Properties predicted by machine learning for known or invented materials:

MnIrTe4 in P2/m | ML-HSE | predicted VBM–CBM gap: 0.00 eV
TiNiSi in Pnma | ML-HSE | predicted VBM–CBM gap: 0.00 eV
BeCdSi2P4 in I-4 | ML-HSEsol | predicted VBM–CBM gap: 1.97 eV
ordered PbTe0.75S0.25 in R-3m | ML-HSE | predicted VBM–CBM gap: 0.78 eV
Ba2Sr6MgTe3O18 in C2/m | ML-GW (G₀W₀@r2SCAN) | predicted VBM–CBM gap: 5.41 eV
Cs2TlNiCl6 in P4/mmm | ML-HSE | predicted VBM–CBM gap: 0.00 eV
RbCaYBr6 in I-4 | ML-HSE | predicted VBM–CBM gap: 5.55 eV
Cs4TlPt2SbF12 in R-3 | ML-HSE | predicted VBM–CBM gap: 3.60 eV
Sc2ZrNbO in P4/mmm | ML-HSE | predicted VBM–CBM gap: 0.00 eV
CsAgF5 in Immm | ML-HSE | predicted VBM–CBM gap: 1.41 eV
LiZnBeAlO4 in I-4 | ML-HSE | predicted VBM–CBM gap: 5.59 eV
InGa2AlSb4 in I-42m | ML-HSE | predicted VBM–CBM gap: 0.93 eV
Cu2Cd3Br8 in C2/m | ML-HSE | predicted VBM–CBM gap: 2.62 eV
NaLi2NbSi4O12 in C2 | ML-HSE | predicted VBM–CBM gap: 5.64 eV
Sr4GeSiB4O14 in P-4 | ML-HSE | predicted VBM–CBM gap: 6.61 eV
AuSb2Te in R-3m | ML-HSE | predicted VBM–CBM gap: 0.00 eV